Machine-learning estimates, not calculations

ML-predicted HSE06 gives Sn occupying one La site and the Cl-on-O substitution side by side in hexagonal La2O3 a pair binding energy (Cl_O(-1) + Sn_La(-3) → Cl_O–Sn_La(-4)) of 1.06 eV.

ML-estimated HSE06 gives gallium in place of one zinc atom beside carbon replacing an oxygen atom in zincite (ZnO) a charge-neutral pair binding energy of 1.5 eV.

estimated HSE06 gives the nearest-neighbour configuration of W on the Ti sublattice and the Mg_Ti substitutional defect in anatase TiO2 (remark: shallow levels aren't counted) a location of ε(0/-1) above the valence band edge of 3.42 eV.

surrogate HSE06 predicts that Cu at a site normally held by Zr immediately neighbouring Ca at a site normally held by Zr in monoclinic ZrO2 has a binding energy (positive if they attract) (between neutral defects) of 1.13 eV.

estimated HSE06 predicts that the Ca_Si-Cu_i pair in α-quartz SiO2 (P3221) has a E_B (neutral) of 6.89 eV.

ML-estimated HSE06 predicts that one Na atom in place of a host Ca atom immediately neighbouring the S-on-F substitution in fluorite CaF2 has a binding energy (positive if they attract) (between neutral defects) of 3.62 eV.

estimated HSE06 gives F on Si's site next to interstitial Ni in 4H-SiC (remark: shallow levels aren't counted) a ε(+1/0) − E_V of 1.55 eV.

ML-estimated HSE06 gives Ag on Ga's site next to Al on Ga's site in CuAu-I ordered InGaAs2 (an ordered alloy) a complex binding energy for total charge 0 of 0 eV.

ML-estimated HSE06 predicts that gallium migration by the interstitial mechanism in GeO2 (P42/mnm) (rutile, charge +3) has an activation energy for migration of 0.32 eV.

ML-HSE06 gives H at an interstitial site immediately neighbouring the Na interstitial in wurtzite GaN (P63mc) a fixed-charge binding energy for H_i(-1) + Na_i(+1) → H_i–Na_i(0) of 0.92 eV.

ML-HSE06 gives Ca on the Hf sublattice immediately neighbouring substitutional Br on the O site in polar orthorhombic HfO2 a binding energy (positive if they attract) (Br_O(+1) + Ca_Hf(-2) → Br_O–Ca_Hf(-1)) of 0.8 eV.

ML-HSE06 predicts that Ni hopping via vacancies in ZnSe (F-43m) (zinc-blende, on Zn's site, paired with a vacancy of Zn, charge -2) has an activation energy for migration of 1.43 eV.

ML-estimated HSE06 gives a complex of a Fe atom occupying a Ce site and a Hf_Ce substitution in ceria (CeO2) a binding energy (positive if they attract) (Fe_Ce(+1) + Hf_Ce(+1) → Fe_Ce–Hf_Ce(+2)) of 0.31 eV.

ML-predicted HSE06 gives N on O's site next to W on Al's site in α-Al2O3 an association energy for N_O(-1) + W_Al(+2) → N_O–W_Al(+1) of 2.28 eV.

surrogate r2SCAN gives interstitial vanadium diffusion in Si (singly negative) a migration barrier of 1.38 eV.

estimated HSE06 predicts that one F atom in an interstitial position in the first coordination shell of the H interstitial in 2H-WSe2 (P63/mmc) has a binding energy of the pair in charge state 0 of 0.75 eV.